formula	space group	theory	result
ScAg3Te3I4	I-4m2	ML-r2SCAN+rVV10	isochoric specific heat at 298 K 0.21 J/(g K)
KAsOSe	Cc	ML-r2SCAN+rVV10 shifted to the HSE06 gap	onset of direct absorption at 1 per μm 3.0 eV
Ca2Y3AlO8	P-1	an ML model of an independent-particle absorption spectrum (r2SCAN, shifted to HSE06's gap)	refractive index at 589 nm 1.9
aluminum orthotantalate (AlTaO4)	P2/c	ML-r2SCAN+rVV10	density 7.6 g/cm³